Approximate values from a learned model for known or invented materials.

LaPdRhZr2 in I-4m2 was studied in ML-r²SCAN, where its solar absorptance of an opaque sample equals 42.4 %.

a ScPd₃ contact to diamond(100) was studied in ML-r²SCAN with HSE06 band edges (remark: this method failed a lab check), where its p-type Schottky barrier equals 1.10 eV.

the AlₓGa₁₋ₓN (x = 0.6875)/In₀.₀₆₂₅Al₀.₁₈₇₅Ga₀.₇₅N heterojunction grown on GaN(0001) was studied in ML-HSE06 + spin-orbit coupling, where its estimated band gap of Al₀.₆₈₇₅Ga₀.₃₁₂₅N equals 4.39 eV.

Cr₂NiRh₂ in C2/m was studied in ML-r²SCAN, where its maximum ρλ over the transport axes equals 20.6 ×10⁻¹⁶ Ω m².